Estimated by a model fitted to DFT

* Fm3̄m Li₂Te(111) covered by F4̄3m LiZnP(110): ML-r2SCAN+rVV10 work of separation 0.6 J/m2